{"compound": "Mg2Cd8Sb3As17", "space_group": "P-1", "method": "ML-r2SCAN+rVV10", "isotropic average of the lattice thermal conductivity tensor at 300 K without isotopic disorder (phonon Boltzmann equation, r2SCAN meta-GGA) [W/m-K]": 1.5}
{"compound": "CsAgMnTe2", "space_group": "P3m1, #156", "method": "ML-HSE", "predicted VBM–CBM gap [eV]": 2.1}
{"compound": "VIr/diamond(001) contact", "method": "ML-r2SCAN with HSE06 band edges", "remark": "this method failed a lab check", "Φ_Bn [eV]": 4.1}
{"compound": "AlZnNi3BC", "space_group": "Cm, #8", "system": "Al_Ni + Ni_Al antisite pair, charge: 0", "method": "ML-r²SCAN", "site-exchange energy for two neighboring atoms [eV]": 1.6}
{"compound": "crystalline Pd3YC4 in contact with amorphous ZrO2", "method": "ML-r²SCAN", "remark": "a learned potential made the glass; this method failed a lab check", "WF_eff [eV]": 3.9}
{"compound": "KTaO3/SrZr0.75Hf0.25O3 on BaHf0.75Ge0.25O3(001)", "method": "an ML model of a dielectric-dependent hybrid+SOC", "remark": "this method failed a lab check", "valence-band offset (KTaO3 minus SrZr0.75Hf0.25O3) [eV]": 0.5}
{"compound": "Na3VO4", "space_group": "C2/c, #15", "method": "ML-r²SCAN", "K_0 [GPa]": 51}
{"compound": "PbMo2O5", "space_group": "P-1", "method": "ML-r²SCAN", "predicted VBM–CBM gap [eV]": 0.0}
{"compound": "BaCoPuO5", "space_group": "C2/c, #15", "method": "ML-HSE", "predicted VBM–CBM gap [eV]": 2.2}
{"compound": "RhMgIn2(110) surface", "space_group": "Fm-3m, #225", "method": "ML-r²SCAN", "F adsorption energy (r2SCAN) [eV]": -1.5}
{"compound": "TiCrAs2", "space_group": "P-3m1, #164", "method": "ML-r²SCAN", "predicted VBM–CBM gap [eV]": 0.0}
{"compound": "AgNbO3/BiAlO3 heterostructure on a (001) CaTiO3 substrate", "method": "an ML model of a dielectric-dependent hybrid+SOC", "remark": "this method failed a lab check", "conduction-band offset (BiAlO3 minus AgNbO3) [eV]": 0.5}
{"compound": "tetragonal W5Si3(110)/cubic YNiBi(100)", "method": "ML-r2SCAN+rVV10", "remark": "this method failed a lab check", "work of interfacial separation [J/m2]": 2.9}
{"compound": "glassy Sc0.46Te0.35S0.19", "method": "ML-r2SCAN+rVV10", "remark": "a learned potential made the glass", "ρ [g/cc]": 4.5}
{"compound": "LuY2N2", "space_group": "P-3m1, #164", "method": "ML-r²SCAN", "bulk resistivity at room temperature [μΩ·cm]": 21}
{"compound": "CaPd2Au10", "space_group": "Fmmm, #69", "method": "ML-r²SCAN", "ΔH_f [eV atom⁻¹]": -0.2}
{"compound": "NaCu4Ag7Hg4F24", "space_group": "P21/c, #14", "method": "ML-HSE", "predicted VBM–CBM gap [eV]": 2.6}
{"compound": "In0.875Al0.125P/In0.625Al0.375As0.75Sb0.25 on AlAs0.5625Sb0.4375(001)", "method": "ML-HSE06+SOC", "remark": "this method failed a lab check", "valence-band offset (In0.875Al0.125P minus In0.625Al0.375As0.75Sb0.25) [eV]": -0.7}
{"compound": "BaMgCrF7", "space_group": "P21/c, #14", "method": "ML-r2SCAN+U+rVV10", "shear modulus μ [GPa]": 34}
{"compound": "glassy aluminum yttrium silicon oxynitride (Y/(Al+Y+Si) = 0.21, Si/(Al+Y+Si) = 0.21, N/(N+O) = 0.13)", "method": "ML-r2SCAN+rVV10", "remark": "a learned potential made the glass", "Young's modulus of elasticity [GPa]": 130}
{"compound": "cubic HfB12(111)/orthorhombic SiSe2(110), lattice match 2", "method": "ML-r2SCAN+rVV10", "remark": "this method failed a lab check", "work of interfacial separation [J/m2]": 0.5}
{"compound": "KAsO2", "space_group": "Pbcm", "method": "ML-r2SCAN+rVV10", "predicted VBM–CBM gap [eV]": 4.1}
{"compound": "MgW3N6", "space_group": "R3m, #160", "method": "ML-HSE", "predicted VBM–CBM gap [eV]": 1.5}
{"compound": "Zn12W11O44(SeO4)", "space_group": "C2", "method": "ML-r2SCANh", "ΔH_f [eV atom⁻¹]": -2.0}
{"compound": "cubic TiNiSn(110)/cubic ZrOS(110)", "method": "ML-r2SCAN+rVV10 with HSE06 band edges", "valence-band offset (TiNiSn minus ZrOS) [eV]": 2.1}
{"compound": "cubic TbAs(100)/cubic CdS(100)", "method": "ML-r2SCAN+rVV10", "remark": "this method failed a lab check", "work of interfacial separation [J/m2]": 1.0}
{"compound": "Bi2SbP", "space_group": "R-3m, #166", "method": "ML-HSE", "predicted VBM–CBM gap [eV]": 0.0}
{"compound": "Ni(111)–Si-ended caesium chloride-type RuSi(111) interface", "method": "ML-r2SCAN+rVV10", "remark": "this method failed a lab check", "work of separation (WoS) [J/m2]": 3.7}
{"compound": "amorphous Zn47Mg35W11Ga7 oxide", "method": "ML-r2SCAN+rVV10", "remark": "a learned potential made the glass", "formation energy relative to the pure elements [eV atom⁻¹]": -2.2}
{"compound": "ZrTiS6", "space_group": "C2, #5", "method": "ML-TASK", "predicted VBM–CBM gap [eV]": 1.2}
{"compound": "Sr(111)–fluorite-type CaF2(111) interface", "method": "ML-r2SCAN+rVV10 with HSE06 band edges", "Φ_Bn [eV]": 1.6}
{"compound": "amorphous P67Mg33 oxide", "method": "ML-r²SCAN", "remark": "a learned potential made the glass", "DC dielectric constant": 5.4}